According to ML-r2SCAN shifted to the HSE06 gap, NaMgInCr3O12 (P-1, No. 2) has an energy at which direct absorption first reaches 10 per micrometre of 4.1 eV.
At the ML-r2SCAN+U+rVV10 level, the (11-20) surface of RbNiBr3 (P63/mmc) shows an energy of occupied surface states above the valence band maximum of 0.41 eV.
According to ML-r2SCAN meta-GGA, K4Na6Th2SeO11 (Pnma, No. 62) has a bandgap (r2SCAN, SOC not included) of 2.9 eV.
According to ML-r2SCAN meta-GGA, Hf2Zr4H2SnC4 (R3m, No. 160) has a volume of 14 Å3/atom.